Machine-learning estimates, not calculations

compound  system  theory  result
monoclinic HfO2  nearest-neighbour pair of the Mg-on-Hf substitution and a single Na atom replacing Hf  ML-HSE06  complex binding energy for total charge -1 1.17 eV
zinc-blende SiC  complex of As at a site normally held by C and In occupying one Si site at nearest-neighbour separation  surrogate HSE06  complex binding energy for total charge +1 0.15 eV
sapphire (Al2O3)  As on Al's site next to Hf on Al's site  estimated HSE06  charge-conserving binding energy for As_Al(+2) + Hf_Al(+1) → As_Al–Hf_Al(+3) -0.72 eV